Learned estimates of DFT results for known or invented materials

[ML-r2SCAN meta-GGA] barium zincate in Pbca, temperature: 300: isotopically pure average lattice thermal conductivity at 300 K (r2SCAN, BTE) = 1.94 W m⁻¹ K⁻¹
[ML-r2SCAN+rVV10] InTe(110)/Ge(110) junction (remark: this method failed a lab check): ideal work of separation = 1.19 J m⁻²
[ML-r2SCAN+rVV10] selenium monoxide in P1, at 300 K: lattice thermal conductivity κ_pure of isotopically pure material = 1.29 W m⁻¹ K⁻¹
[ML-r2SCAN meta-GGA] LaYIn3Rh4 in I4/mmm: shear modulus of elasticity = 42.5 GPa
[ML-r2SCAN+U] K2NiTiO4 in P1: compression modulus = 53 GPa
[an ML model of a learned potential] non-crystalline As–Te–Se (5 at.% As, 34 at.% Te and 61 at.% Se): density ρ = 4.81 g/cm³
[ML-r2SCAN meta-GGA] InAs(001) contacted by NbGa3: interface energy per unit area = 1.08 J m⁻²
[ML-r2SCAN+rVV10] non-crystalline zinc tin aluminum oxide (Sn/(Zn+Sn+Al) = 0.3, Al/(Zn+Sn+Al) = 0.18) (remark: a learned potential made the glass): formation energy = -1.94 eV/atom